{"formula": "orthorhombic Mg6Pt5Y", "sg": "Cmmm, #65", "xc": "ML-r2SCAN", "ρ·λ [×10⁻¹⁶ Ω m²]": 15.7}